Neural-network predictions for materials that may not exist (not first-principles results).

According to ML-r²SCAN, Zr5Ru3Pd2 (space group I213) has a bulk modulus of 165 GPa.
At the ML-r²SCAN level, CoPb<sub>7</sub> (space group #225) shows a bulk modulus of 48 GPa.
At the ML-r²SCAN level, Li<sub>2</sub>Pt<sub>2</sub>Co<sub>15</sub> (space group #166) shows a bulk modulus of 177 GPa.
According to ML-r2SCAN+rVV10, RbLiCN2 (space group P4/nmm) has a bulk modulus of 41 GPa.
At the ML-r²SCAN level, Ba<sub>2</sub>CuInS<sub>4</sub> (space group #14) shows a bulk modulus of 44 GPa.
According to ML-r²SCAN, Ba<sub>3</sub>Ag<sub>2</sub>Zn<sub>2</sub>P<sub>4</sub> (space group #164) has a bulk modulus of 59 GPa.
According to ML-PBEsol, ScHf<sub>2</sub>N (space group #20) has a bulk modulus of 131 GPa.
At the ML-r2SCAN+rVV10 level, Sc<sub>2</sub>GaN<sub>3</sub> (space group #12) shows a bulk modulus of 219 GPa.